All values below are estimates from a machine-learned model of what the named method would give, not calculations or measurements. Some random noise has been added.

For As on O's site next to interstitial H in cubic Sc2O3 (Ia-3), the pairing energy for neutral defects (> 0 is attractive) expected from ML-estimated HSE06 is 2.9 eV.
Note that the ML-estimated r²SCAN+rVV10 relaxed work of adhesion for the TiAl(101)/Hf-terminated SrHfO₃(101) junction incorporating oxygen impurities at 1.3e15 cm⁻² (remark: this method failed a lab check: a work of adhesion's change between two substrates) is 1.9 J/m².
The ML-estimated HSE06 prediction for the E_bind for neutral pair from neutral constituents (energy cost of separating the pair) of the C_Ge–Pd_Si pair in zinc-blende Si0.5Ge0.5 (an ordered alloy) is 0.65 eV.
For an interface holding 1/3 ML of sulfur between CuPd(110) and PtCoO₂(11-20) (remark: not checked against measurements), the separation energy per unit area (after relaxation, impurity kept on the side that minimizes the energy) at the ML-estimated r²SCAN level of theory is about 1.3 J/m².
Going by ML-estimated r²SCAN+rVV10, the relaxed separation work for Co(0001) on corundum-structured In₂O₃(01-12) with a sheet density of 3.1e14 oxygen atoms per cm² trapped beneath the film (remark: this method failed a lab check: a work of adhesion's change between two substrates) should be 1.21 J/m².
In the case of an interface holding 2.7e14 sulfur atoms per square centimetre between Ir(111) and Nb₂O₅(110) (remark: not checked against measurements), the relaxed work of separation (cost per unit area of detaching the film, with the impurity on the more favourable face) from ML-estimated r²SCAN is about 0.08 J/m².
If ML-estimated r²SCAN is used for interstitial iron located at the Si(111)/ErBi boundary (remark: an idealized interface), the resulting best-site segregation energy (interface minus semiconductor interior) is -1.4 eV.
